# Output of a DFT surrogate for real and hypothetical materials (not first-principles results)

[ML-r²SCAN] NiGeTeO6 in Pc: cell volume per atom = 10.23 A^3/atom